# Approximate values from a learned model for known or invented materials

GeBe(CO3)2 in R-3, (10-14) surface, from the bulk band edges; ML-r2SCAN; ionisation energy: 7.05 eV
Mo (molybdenum) in Im-3m, #229, dilute Rh impurity; ML-r2SCAN; heat of solution ΔH_sol from the pure element: 0.60 eV
Mg2P2Se6 in R-3, Sb on Se's site; ML-HSE06 (remark: further charges may be stable); transition level ε(0/1−) measured from the VBM: 1.49 eV
Ca2GeN2 in P4_2/mbc, #135; ML-r2SCAN; modulus of rigidity: 58 GPa
AgHgCdInS4 in Pc; ML-r2SCAN+rVV10; E_form: -0.52 eV per atom
InGaS2 in C2/c, Ga on S's site; ML-DD-RSH-CAM (remark: further charges may be stable); transition level ε(1+/0) measured from the VBM: 0.90 eV
ErCrO4 in I41/amd; ML-r2SCAN+U; bulk modulus K: 148 GPa
TaSi2 on CdS(0001); ML-r2SCAN; specific interface energy γi: 1.31 J/m²
Ti2N on GaP(001); ML-r2SCAN with HSE06 band edges (remark: this method failed a lab check); φBn: 1.14 eV
monolayer Sb2Te3 on Bi(01-12); ML-r2SCAN+rVV10; unrelaxed work of separation W_sep: 0.36 J/m²
KTaO3/NaTaO3 on Ba0.5Sr0.5TiO3(001); an ML model of a dielectric-dependent hybrid with spin–orbit coupling (remark: this method failed a lab check); conduction band offset Ec(NaTaO3) − Ec(KTaO3): 0.40 eV
amorphous Nb1O2.14N0.24 on GaN; ML-r2SCAN with hybrid band edges (remark: a learned potential made the glass; this method failed a lab check); conduction band offset Ec(Nb1O2.14N0.24) − Ec(GaN): 0.56 eV
MgSnP14 in Pnma, #62, vacancy on the phosphorus sublattice (VP); ML-HSE06 (remark: further charges may be stable); transition level ε(1+/0) measured from the VBM: 0.75 eV
Tm3Zr7Co14Sn7Ru in Pmm2, #25; ML-r2SCAN; intraband plasma frequency: 1.87 eV
amorphous Ga36Se64; ML-r2SCAN+D3 (remark: a learned potential made the glass); estimated gap without tail states: 1.84 eV
CaMgSn2O6 in P3, #143; ML-r2SCANh; electronic part of the relative permittivity (εel): 3.46